The following values are all machine-learning estimates of the named functional's results, rather than calculations or measurements. Some random noise has been added.

If you need the interfacial segregation energy for the amorphous Hf0.5Zr0.5O1.45N0.36/Si(001) heterointerface hosting the Ta interstitial (remark: an idealized interface; a learned potential made the glass), ML-estimated r2SCAN gives -2.3 eV.
Question: For Si at a site normally held by Ge at an interface site in the Y/Ge(001) stack (remark: an idealized interface), what is the interface segregation energy in ML-estimated r2SCAN? Answer: -0.04 eV.
Within the ML-estimated r2SCAN approximation, the best-site segregation energy for Zn substituting for Si in the interfacial region of Sr5Ge3/Si(110) (remark: an idealized interface) takes the value -2.2 eV.
We consider the IrGa/Si(111) heterointerface hosting substitutional As on the Si site (remark: an idealized interface), for which the ML-estimated r2SCAN segregation energy per atom (most stable interface position minus a position inside the semiconductor) is -0.9 eV.
For Cu(111) bonded to Si-ended W5Si3-type W5Si3(110) with 12.7 atoms of Cl per square nanometre in between (remark: not checked against measurements), ML-estimated r2SCAN gives the separation energy per unit area (after relaxation, impurity kept on the side that minimizes the energy) as about 1.0 J/m2.
The entry for the Mo_Si substitutional defect and H on a host lattice site in adjacent positions in the silicon lattice records the ML-estimated HSE06 neutral-state binding energy as 2.0 eV.
Our ML-estimated HSE06 estimate of the pair binding energy (neutral charge states, negative if unbound) for the Co_i defect and one Cr atom in place of a host Ga atom on neighbouring sites in GaN (P63mc) is 2.3 eV.
ML-estimated HSE06 | In0.5Ga0.5As, with In and Ga in alternate (001) planes (the real alloy is mostly random) containing the Ga monovacancy and Al occupying one In site as nearest neighbours | pair stabilization energy (energy saved by combining two neutral defects into a neutral complex) | about 0.1 eV
In the ML-estimated r2SCAN description of an interstitial Pt atom sitting between the PtGe (MnP type) film and the Si(111) surface (remark: an idealized interface), the segregation energy (minimum dopant energy over interface sites minus its energy within the semiconductor) is about -1.5 eV.
With ML-estimated HSE06, the association energy (energy released on pairing, with all species neutral) for the nearest-neighbour pair of Ni at an interstitial site and substitutional Ru on the Si site in SiGe is 1.54 eV.
Note that the ML-estimated r2SCAN bulk-to-interface segregation energy for the amorphous Ta0.6Si0.4O2.3/Si(001) interface with one As atom in place of a host Si atom (remark: an idealized interface; a learned potential made the glass) is about -0.04 eV.
This section concerns a single Pt interstitial and F on the Te sublattice side by side in zinc-blende CdTe, whose pair binding strength (energy by which the neutral pair lies below its separate neutral constituents) in ML-estimated HSE06 is 1.1 eV.
For reference, the ML-estimated HSE06 association energy (energy released on pairing, with all species neutral) for substitutional Na on the Si site in the first coordination shell of the Ru interstitial in Si (Fd-3m) is 2.7 eV.
The ML-estimated r2SCAN data give the impurity-modified work of separation for Sb(0001) in contact with Nb-ended aluminium diboride-type NbB2(0001) across an interface containing Mn impurities at 8.3e14 cm⁻² (remark: not checked against measurements) as 2.9 J/m².
The pair binding energy (neutral charge states, negative if unbound) obtained with ML-estimated HSE06 for SiGe, ordered as zinc blende (the real alloy is random) with Be substituting for Si sitting right next to the W-on-Ge substitution is -0.01 eV.
The segregation energy per dopant atom that ML-estimated r2SCAN assigns to an interstitial Cu atom sitting between the Cu film and the SiGe(110) surface (remark: an idealized interface) is about -1.4 eV.
At the ML-estimated HSE06 level, the binding energy (neutral pair relative to its separate neutral parts, positive if bound) for an extra Na atom between lattice sites adjacent to Br at a site normally held by O in tetragonal SrTiO3 is 0.3 eV.
For the defect binding energy (pair and separate parts all uncharged, positive means bound) of the Ti-on-Sn substitution and one Mo atom in an interstitial position on neighbouring sites in SnO2 (P42/mnm), ML-estimated HSE06 yields about 1.4 eV.
